crystal	symmetry	theory	remark	result
monoclinic niobium diantimonide (20-1) covered by hexagonal samarium(0001)	-	ML-r2SCAN+rVV10	this method failed a lab check	work per unit area to separate the interface into two free surfaces 2.67 J/m^2
cubic Mg6NbS8	Fm-3m	ML-DFT-HSE06	-	estimated E_g 1.17 eV